These calculated values have been blurred a little, so none is exact

Crystal	Case	Theory	Remark	Result
monoclinic hafnium dioxide	complex formed by barium at the hafnium position and yttrium at the hafnium position	approximate HSE06	the host may rearrange around Ba_Hf–Y_Hf(+2); Ba_Hf–Y_Hf(0) has rearranged away from the named sites; the host may rearrange around Ba_Hf–Y_Hf(0)	transition level ε(2+/0) measured down from the CBM 4.71 eV
2H-aluminum nitride	complex formed by calcium at the aluminum position and calcium at the aluminum position	approximate HSE06	-	transition level ε(−/2−) measured down from the CBM 4.1 eV